Provenance: each value below was estimated by a machine-learned model emulating the named method, and none was calculated or measured. Some random noise has been added.

The table lists the ML-HSE06 pairing energy (isolated neutral defects minus neutral pair, positive if bound) for SiGe, ordered as zinc blende (the real alloy is random) containing the Ba-on-Si substitution and the Hf-on-Ge substitution as nearest neighbours as about 2.4 eV.
The trap binding energy (last interstitial only, all species neutral, positive if trapped) for interstitial Ti trapped by the dopant-decorated vacancy SiV in Ge, according to ML-HSE06, is 3.5 eV.
As for the 1NN complex of an interstitial Cr atom with an interstitial F atom in SiGe, ordered as zinc blende (the real alloy is random), the pair stabilization energy (energy saved by combining two neutral defects into a neutral complex) with ML-HSE06 comes out at 1.1 eV.
Next is the 1NN complex of one Na atom in place of a host Si atom with a single Ag interstitial in silicon, where ML-HSE06 puts the neutral-pair binding energy at 2.66 eV.
The ML-HSE06 prediction for the pairing energy (isolated neutral defects minus neutral pair, positive if bound) of the Mn-on-Si substitution and a single Ga atom replacing Si in adjacent positions in the SiGe, ordered as zinc blende (the real alloy is random) lattice is 0.59 eV.
The ML-HSE06 number for the binding energy (separated minus paired, all defects neutral) of In at a site normally held by Si immediately neighbouring Pt at a site normally held by Si in SiGe, ordered as zinc blende (the real alloy is random) is about 0.4 eV.
In ML-HSE06, the neutral-state binding energy associated with a defect pair in SiGe, ordered as zinc blende (the real alloy is random) with a single Li interstitial next to a single H atom replacing Si is about 1.83 eV.
The ML-HSE06 number for the binding energy of an extra S atom between lattice sites directly beside C substituting for Ge in Ge (remark: all defects neutral) is about 1.22 eV.
Turning to silicon containing an interstitial Na atom attached to the BiV complex, the ML-HSE06 interstitial trapping energy (energy before capture minus energy after, neutral charge states throughout) amounts to 2.2 eV.
For the binding energy (drop in energy from two distant neutral defects to one neutral pair) of Nb substituting for Si paired with one Li atom in an interstitial position at nearest-neighbour distance in Si, ML-HSE06 yields 0.7 eV.
Note on the first-neighbour pair formed by the La-on-Si substitution and the B interstitial in Si (Fd-3m) (remark: all defects neutral): defect-pair binding energy with ML-HSE06 is 3.3 eV.
Density functional theory with ML-HSE06 puts the defect binding energy (pair and separate parts all uncharged, positive means bound) for a single H atom replacing Ge as a nearest neighbour of the Ag interstitial in SiGe, ordered as zinc blende (the real alloy is random) at 3.05 eV.
Next is one Sr atom in place of a host Ge atom immediately neighbouring Cr at a site normally held by Ge in germanium (remark: all defects neutral), where ML-HSE06 puts the binding energy at 1.5 eV.
Checked the ML-HSE06 attachment energy (one extra neutral interstitial joining a neutral cluster, positive if bound) for the Cl_i defect added to the vacancy-dopant cluster Al4V in Ge and got 4.6 eV.
ML-HSE06 binding energy (neutral pair relative to its separate neutral parts, positive if bound) for Cu on the Ge sublattice and substitutional Ga on the Ge site on neighbouring sites in SiGe, ordered as zinc blende (the real alloy is random): 0.17 eV.
Result for a complex of Ca occupying one Si site and S at a site normally held by Ge at nearest-neighbour separation in SiGe, ML-HSE06 level, binding energy (cost of moving the two defects far apart, all species neutral): 3.1 eV.
